Properties predicted by machine learning for known or invented materials

Compound, Symmetry, Method, Result
SrThSiPbSe6, P-1, ML-r2SCANh, electronic permittivity 6.7
SrBi2Nb2S9(110) surface, Cmc21, an ML model of the study of adsorption in HSE06+D4 (starting from r2SCAN's structures), adsorption energy of CO by HSE06+D4 -0.5 eV